We used a machine-learned model to estimate what the named method would give for every value below; these are not calculations or measurements. Some random noise has been added.

The ML-estimated DFT-r2SCAN value of the interfacial work of separation (both surfaces relaxed, impurity retained by the one that binds it more strongly) for the Na(110)/B-terminated aluminium diboride-type ZrB2(0001) stack with 10.3 B atoms per square nanometre between the layers (remark: not checked against measurements) is 1.27 J m-2.
For a single Al interstitial held at a vacancy whose nearest neighbours include two Si in Ge, we find the ML-estimated DFT-HSE06 trapping energy (energy released when the neutral cluster binds one more neutral interstitial) to be 5.7 eV.
ML-estimated DFT-HSE06 | a complex of Zr-site Pt and Hf-site Pt (PtZr–PtHf) in hafnium zirconate (Pc, modeled as an ordered alloy) | complex binding energy for neutral defects (positive means attraction) | about 0.8 eV
When Pt(111)/CuAl2-type Ni2B(101) with H at 0.86 monolayer coverage between film and substrate (remark: this method has passed no lab check, and failed one on pairs that react) is treated with ML-estimated r²SCAN+rVV10, the interfacial work of separation is 3.0 J m-2.
For substitutional As on the Se site next to the Pd-on-W substitution in single-layer WSe2, we find the ML-estimated DFT-HSE06 pairing energy (isolated neutral defects minus neutral pair, positive if bound) to be about 1.1 eV.
Going by ML-estimated DFT-HSE06, the incremental binding energy (separate cluster and interstitial minus the combined complex, all neutral) for an extra Ni atom between lattice sites held at a cluster of four Ga substituted next to a vacancy in diamond cubic Si (Fd-3m) should be 1.5 eV.
The relaxed work of adhesion that ML-estimated r²SCAN+rVV10 assigns to the Os(0001)/Ga2O3(100) (β-gallia type) junction incorporating Cr at 1/4 monolayer coverage (remark: this method failed a lab check: a work of adhesion's change between two substrates) is 1.74 J m-2.
Based on ML-estimated DFT-HSE06, the E_b (neutral pair from neutral constituents, energy cost of separating the pair) for a pair made of interstitial Ni and a substitutional vanadium atom in elemental silicon is estimated at 2.4 eV.
In ML-estimated r²SCAN+rVV10, the film-substrate work of separation (including relaxation, with the impurity remaining on the surface where it is more stable) associated with the W(110)/B-terminated CuAl2-type W2B(001) interface after the addition of 1/4 ML of O (remark: this method has passed no lab check, and failed one on pairs that react) is 3.7 J m-2.
The ML-estimated r²SCAN+rVV10 result for the film-substrate work of separation (including relaxation, with the impurity remaining on the surface where it is more stable) of Ba(110) on rock salt-type TiN(110) with P at 7.9 atoms per nm² between them (remark: this method has passed no lab check, and failed one on pairs that react) is 1.23 J m-2.
ML-estimated DFT-HSE06 | the Be_Mo substitutional defect in the first coordination shell of the S_Se substitutional defect in single-layer MoSe2 | neutral-pair binding energy | about 0.06 eV
If ML-estimated DFT-HSE06 is used for H replacing As adjacent to interstitial Ag (H$_{\mathrm{As}}$–Ag$_{\mathrm{i}}$) in zinc blende BAs, the resulting association energy for neutral defects (positive means attraction) is 5.04 eV.
Checked the ML-estimated DFT-HSE06 Eb (> 0 is attractive) for neutral defects for interstitial H next to interstitial Hf in zinc-blende SiGe (F-43m, an ordered alloy) and got 1.35 eV.
What does ML-estimated DFT-r2SCAN give for the interface segregation energy (referenced to the dopant inside the semiconductor, negative if the best interface site attracts it) of one Sc atom in an interstitial position at an interface site in the Nb/SiGe(110) stack (remark: an idealized interface)? -4.0 eV.
As for a layer of Ti(0001) on a substrate of fluorite-type CaF2(111) with an amount of S equivalent to 0.42 ML sandwiched between them (remark: not checked against measurements), the interfacial work of separation with ML-estimated DFT-r2SCAN comes out at 0.43 J m-2.
Density functional theory with ML-estimated DFT-r2SCAN puts the best-site segregation energy for the HfGe/Si(001) heterointerface hosting an interstitial Ni atom (remark: an idealized interface) at about -3.0 eV.
For the work of adhesion (energy per area to part the interface into relaxed surfaces, leaving the impurity where the energy is lower) of γ-LiAlO2-type LiAlO2(100) coated with NiAl(110), with an amount of F equivalent to 0.59 ML at the boundary (remark: this method failed a lab check: a work of adhesion's change between two substrates), ML-estimated r²SCAN+rVV10 yields 0.73 J m-2.
